Crystal	Symmetry	Functional	Predicted band gap [eV]
Cs4SCl2	P1	ML-DD-r2SCANH with spin-orbit coupling	4.55
KSnGaF6	P42nm	ML-HSE06	5.31
Sr2Al2O5	Pbca	ML-HSE06	5.56
K2MgBr4	I4/mmm	ML-HSE06	5.08
VSbO5	C2	ML-HSE06	3.60
BeAs2N4	Fd-3m	ML-DD-RSH-CAM	3.45
C9H4MnN2O4	Cc	ML-HSE06	3.02
SrMn2P2	Pnma	ML-HSE06	1.34
CsTaMoSeS3	Pmm2	ML-HSE06	1.47
RbAsO2	Cc	ML-HSE06	4.69
K2IrCl2F4	C2/m	ML-HSE06	1.87
LaZnO2	Pmm2	ML-HSE06	0.00